Output of a DFT surrogate.

| Crystal | Symmetry | Theory | ΔE to next CB (same spin) [eV] |
|---|---|---|---|
| LiY8Cu3P4O8 | Aem2 | ML-DFT-r2SCAN | 0.10 |
| Ag2MnSiS4 | Pna21 | ML-DFT-r2SCAN | 0.22 |